Properties predicted by machine learning for known or invented materials (not simulated directly)

| Compound | Method | Remark | Interfacial cleavage energy [J/m2] |
|---|---|---|---|
| CoAl(110) deposited on CaO(001) | ML-r2SCAN+rVV10 | this method failed a lab check | 0.88 |
| Sr(111) deposited on Sr-ended SrVO₃(001) | ML-r2SCAN+rVV10 | this method failed a lab check | 1.11 |
| Sb(0001) deposited on PtSi(111) | ML-r2SCAN+rVV10 | this method failed a lab check | 1.01 |
| Cu₃Au(111) deposited on CaMoO₄(112) | ML-r2SCAN+rVV10 | this method failed a lab check | 0.64 |
| Ti(0001) deposited on O-ended PtCoO₂(011̄1) | ML-r2SCAN+rVV10 | this method failed a lab check | 5.34 |
| CuZn(110) deposited on NaF(001) | ML-r2SCAN+rVV10 | this method failed a lab check | 0.32 |
| Pb(001) deposited on YF₃(111) | ML-r2SCAN+rVV10 | this method failed a lab check | 0.30 |
| CuAu(101) on Sr-ended SrSnO3(010) (orthorhombic perovskite structure) | ML-r2SCAN+rVV10 | this method failed a lab check | 0.82 |
| Ag(111) deposited on MoSi-ended Mo₃Si(001) | ML-r2SCAN+rVV10 | this method failed a lab check | 2.49 |
| Ru(0001) deposited on LiYF₄(101) | ML-r2SCAN+rVV10 | this method failed a lab check | 0.56 |
| La(111) deposited on RuSi(110) | ML-r2SCAN+rVV10 | this method failed a lab check | 3.07 |
| Rh(001) deposited on 4H-structured SiC(112̄0) | ML-r2SCAN+rVV10 | this method failed a lab check | 3.99 |
| Y(0001) deposited on Sn-ended Zr₂SnC(0001) | ML-r2SCAN+rVV10 | this method failed a lab check | 2.92 |
| Bi(0001) deposited on La-ended La₂SiO₅(010) | ML-r2SCAN+rVV10 | this method failed a lab check | 0.37 |
| Ag(111) on Ga2O3(01−12) (corundum structure) | ML-r2SCAN+rVV10 | this method failed a lab check | 1.05 |
| Co(0001) deposited on BaF₂(111) | ML-r2SCAN+rVV10 | this method failed a lab check | 0.55 |
| Al(111) on MoC(10−10) (tungsten carbide structure) | ML-r2SCAN+rVV10 | this method failed a lab check | 3.57 |
| RuAl(110) deposited on Ti₂N(110) | ML-r2SCAN+rVV10 | this method failed a lab check | 3.69 |
| CoAl(110) deposited on YAlO₃(100) | ML-r2SCAN+rVV10 | this method failed a lab check | 1.50 |
| Ta(110) deposited on Li₂SiO₃(100) | ML-r2SCAN+rVV10 | this method failed a lab check | 0.81 |
| Rh(111) deposited on NbN(110) | ML-r2SCAN+rVV10 | this method failed a lab check | 4.21 |
| Ga(010) deposited on HfC(001) | ML-r2SCAN+rVV10 | this method failed a lab check | 1.89 |
| Os(0001) deposited on Ti-ended Ti₂GaC(0001) | ML-r2SCAN+rVV10 | this method failed a lab check | 6.08 |
| Pd(001) deposited on Pd₂Si(0001) | ML-r2SCAN+rVV10 | this method failed a lab check | 3.54 |